{"formula": "AlGa₃TeSe₃O₂", "sg": "P1", "xc": "ML-r²SCAN", "electron effective mass [mₑ]": 0.256}
{"formula": "TeS₂", "sg": "P2", "xc": "ML-r2SCAN+rVV10", "electron effective mass [mₑ]": 0.57}
{"formula": "BaSr₂HfO₅", "sg": "Immm", "xc": "ML-r²SCAN", "electron effective mass [mₑ]": 0.73}
{"formula": "Na₃InO₃", "sg": "Cc", "xc": "ML-r²SCAN", "electron effective mass [mₑ]": 0.38}
{"formula": "Ba₅As₃Au", "sg": "P31c", "xc": "ML-r²SCAN", "electron effective mass [mₑ]": 0.77}
{"formula": "LiSrB₃S₆", "sg": "Cc", "xc": "ML-r²SCAN", "electron effective mass [mₑ]": 2.8}
{"formula": "Ca₃Sc₂TeO₉", "sg": "P3̄m1", "xc": "ML-r²SCAN", "electron effective mass [mₑ]": 0.89}
{"formula": "TiB₃O₆", "sg": "Pnma", "xc": "ML-r²SCAN", "electron effective mass [mₑ]": 10.8}
{"formula": "RbAuNpS₃", "sg": "P4/nnc", "xc": "ML-r2SCAN+rVV10", "electron effective mass [mₑ]": 4.9}
{"formula": "Cs₄Li₂Sn₂Cl₅F₅", "sg": "R3̄m", "xc": "ML-r2SCAN+rVV10", "electron effective mass [mₑ]": 0.95}
{"formula": "CuScOSe", "sg": "P4/nmm", "xc": "ML-r²SCAN", "electron effective mass [mₑ]": 1.52}
{"formula": "K2VSe5", "sg": "C2", "xc": "ML-r2SCAN+rVV10", "electron effective mass [mₑ]": 1.39}
{"formula": "KUO3Br", "sg": "P21/c", "xc": "ML-r2SCAN+U", "electron effective mass [mₑ]": 25.9}
{"formula": "Ge₁₆H₁₂O₂Cr₂", "sg": "P2₁/c", "xc": "ML-r2SCAN+rVV10", "electron effective mass [mₑ]": 1.01}
{"formula": "C₉H₁₈BrN", "sg": "P2₁", "xc": "ML-r2SCAN+rVV10", "electron effective mass [mₑ]": 2.46}
{"formula": "Sr5CuGe2O10", "sg": "Pnnn", "xc": "ML-r²SCAN", "electron effective mass [mₑ]": 8.6}
{"formula": "Ba₂GeTe₂S₂", "sg": "P2₁/m", "xc": "ML-r2SCAN+rVV10", "electron effective mass [mₑ]": 0.49}
{"formula": "RbLiBaI4", "sg": "P21/m", "xc": "ML-r2SCAN+rVV10", "electron effective mass [mₑ]": 0.61}
{"formula": "C10H12N2O10S2Zn", "sg": "P21/c", "xc": "ML-r2SCAN+rVV10", "electron effective mass [mₑ]": 7.1}
{"formula": "Ba₁₄Sn₃As₁₂", "sg": "R3", "xc": "ML-r2SCAN+rVV10", "electron effective mass [mₑ]": 3.6}
{"formula": "Mg₇NiMn₆O₁₄", "sg": "R3̄", "xc": "ML-r2SCAN+U+rVV10", "electron effective mass [mₑ]": 1.23}
{"formula": "Pr(BrO₃)₃·2H₂O", "sg": "P2₁2₁2₁", "xc": "ML-r2SCAN+rVV10", "electron effective mass [mₑ]": 5.1}
{"formula": "Rb2Cd3Br8", "sg": "C2/m", "xc": "ML-HSE06 with spin-orbit coupling where it matters", "electron effective mass [mₑ]": 0.39}
{"formula": "RbRh(SeO₄)₂", "sg": "P3̄", "xc": "ML-r²SCAN", "electron effective mass [mₑ]": 5.1}
{"formula": "Na₂MnPtO₄", "sg": "Pc", "xc": "ML-r2SCAN+U", "electron effective mass [mₑ]": 3.1}
{"formula": "Li₆InP₃", "sg": "P1̄", "xc": "ML-r²SCAN", "electron effective mass [mₑ]": 0.55}
{"formula": "Ni₂O₂·H₂O", "sg": "P1̄", "xc": "ML-r2SCAN+U+rVV10", "electron effective mass [mₑ]": 0.54}
{"formula": "ThMoSbO₆", "sg": "C2/c", "xc": "ML-r2SCAN+U", "electron effective mass [mₑ]": 3.8}
{"formula": "Be₃Cd₉Sn₂Te₁₆", "sg": "P4̄m2", "xc": "ML-r2SCAN+rVV10", "electron effective mass [mₑ]": 0.174}
{"formula": "La4In2O9", "sg": "P21/c", "xc": "ML-r²SCAN", "electron effective mass [mₑ]": 0.54}
{"formula": "CaMg₂Mn₂(CN₂)₅", "sg": "C2/m", "xc": "ML-r2SCAN+rVV10", "electron effective mass [mₑ]": 1.78}
{"formula": "Ca2NiMoO6", "sg": "P21/c", "xc": "ML-r2SCAN+rVV10", "electron effective mass [mₑ]": 3.2}